Machine-learning estimates for materials that may not exist (not first-principles results)

When a (0 1 1) slab of KSiONb [P2_12_12_1] is calculated with ML-DFT (r2SCAN), the ionization potential is 2.7 eV.
When amorphous B65Al28Sc7 oxynitride with 18% N is calculated with ML-r2SCAN+rVV10 (remark: a learned potential made the glass), the energy of formation is -2.5 eV/atom.
We ran ML-r2SCAN+rVV10 on the (001) surface of Mg2InTaN4 [I-42m] and found that its ionization potential is 4.3 eV.
When amorphous Mg44Si38Sc18 oxide is calculated with ML-DFT (r2SCAN) (remark: a learned potential made the glass), the estimated Eg including tail states is 4.3 eV.
When KEr2W2O8(AsO4) [C2/c] is calculated with ML-PBE0, the ε_inf is 3.4.
We ran ML-r2SCAN+rVV10 on an orthorhombic SrZnO2(100)/monoclinic BiVO4(010) junction (remark: this method failed a lab check) and found that its work per unit area to separate the interface into two free surfaces is 1.1 J m-2.
We ran ML-r2SCAN+rVV10 on P63/mmc Os(10-10) on P4mm BaTiO3(100) (remark: this method failed a lab check) and found that its work per unit area to separate the interface into two free surfaces is 2.5 J m-2.
When CaNaV3O9 [C2] is calculated with ML-hybrid DFT (HSE06), the estimated electronic band gap is 4.5 eV.
When EuCuSi [P63/mmc] is calculated with ML-DFT (r2SCAN), the bulk resistivity at room temperature is 35 μΩ cm.
We ran ML-DFT (r2SCAN) on Cu7Se2S2 [Cmmm] and found that its E_form is -0.1 eV/atom.
When Ag4Cu6Fe4Zn9Hf [P4/nmm] is calculated with ML-DFT (r2SCAN), the bulk resistivity at room temperature is 18 μΩ cm.
When amorphous SiO2/HfO2 with an oxide layer of 75% Ag and 25% In is calculated with ML-DFT (r2SCAN) (remark: a learned potential made the glass; this method failed a lab check; the HfO2 is largely crystalline), the ΔVth is -0.81 V.
When amorphous (SiO2)0.925(La2O3)0.075 is calculated with ML-r2SCAN+rVV10 (remark: a learned potential made the glass), the elastic modulus is 64 GPa.
We ran ML-DFT (r2SCAN) on amorphous Fe43Co25Ta21Nb11 (at.%) (remark: a learned potential made the glass) and found that its mass density is 10.7 g/cc.
We ran ML-r2SCAN+rVV10 on Na2AlGaTe2Se2 [C2] (at 300 K) and found that its lattice thermal conductivity κl in the absence of isotopic disorder is 0.7 W m-1 K-1.
We ran ML-DFT (r2SCAN) on CaAs2O6 [P-31m] and found that its high-frequency dielectric constant ε∞ (r2SCAN) is 3.3.